Machine-learning estimates, not calculations

| formula | case | method | migration barrier [eV] |
|---|---|---|---|
| 3C-carborundum | As_{i} migration, q = -1 | ML-estimated HSE06 | 1.82 |